formula  symmetry  case  theory  remark  formation energy E_f of the defect with charge 0 for a Fermi level at the top of the valence band [eV]
Au2Hf2O5  P4/mbm  interstitial O, in the growth that favours it most  ML-r²SCAN with HSE06 band edges  further charges may be stable  1.51
orthorhombic Mo2O11P2  Pnma  Nb substitutional on Mo, in the growth limit that most favours this defect  ML-r²SCAN with HSE06 band edges  further charges may be stable  3.02
Y3BS6  Cmc21  B vacancy, in the growth that favours it most  ML-r²SCAN with HSE06 band edges  further charges may be stable  2.05
orthorhombic Cd2HgSe3  Fdd2  vacancy on the Cd sublattice, in the growth limit that most favours this defect  ML-r²SCAN with HSE06 band edges  further charges may be stable  1.77
monoclinic In2BaGe2O8  Cm  O self-interstitial, in the growth limit that most favours this defect  ML-r²SCAN with HSE06 band edges  further charges may be stable  2.52
monoclinic CoP2 (cobalt diphosphide)  P2_1/c  S substitutional on P, in the growth limit that most favours this defect  ML-r²SCAN with HSE06 band edges  further charges may be stable  0.60
orthorhombic Ti3Ge7O20  Cmmm  Cl substitutional on O, in the growth limit that most favours this defect  ML-r²SCAN with HSE06 band edges  further charges may be stable  3.25
orthorhombic CdMgTe2  Pmc2_1  Al substitutional on Mg, in the growth limit that most favours this defect  ML-r²SCAN+rVV10 with HSE06 band edges  further charges may be stable  1.17
monoclinic TeSe5  C2  F substitutional on Se, in the growth limit that most favours this defect  ML-r²SCAN+rVV10 with HSE06 band edges  further charges may be stable  1.26
orthorhombic MgZnTe2  Pna2_1  Te-on-Zn antisite defect, in the growth limit that most favours this defect  ML-r²SCAN with HSE06 band edges  further charges may be stable  1.74
hexagonal RaGaBO3F2  P6_3/m  O-on-F antisite defect, in the growth limit that most favours this defect  ML-r²SCAN with HSE06 band edges  further charges may be stable  1.67
K2TeO3  P-3  interstitial H, in the growth that favours it most  ML-r²SCAN with HSE06 band edges  further charges may be stable  1.81